Learned estimates of DFT results for real and hypothetical materials (not calculations)

[ML-r²SCAN+rVV10] amorphous Al59Ni25Hf16 oxynitride with 50% N (remark: a learned potential made the glass): ΔE_form = -2.07 eV atom⁻¹
[ML-r²SCAN] Ca2LaCuF8(116) (I4/mmm): E_surf = 0.47 J/m^2